beryllium selenide [F-43m] was studied in ML-r2SCAN, where its longitudinal e_max equals 0.3 C/m².

LiInSeS [Cc] was studied in ML-r²SCAN+rVV10 and r²SCAN, where its longitudinal e_max equals 0.3 C/m².

Sr3Ti2O7 [Imm2] was studied in ML-r2SCAN, where its longitudinal e_max equals 5.2 C/m².

CdYAl3O7 [P21] was studied in ML-r2SCAN, where its longitudinal e_max equals 0.8 C/m².